Estimates for ideal, clean interfaces

Within ML-estimated r2SCAN+rVV10, orthorhombic BaAg2 (011) grown on hexagonal Tb (10-10) is found to have a work of separation of 1.35 J/m².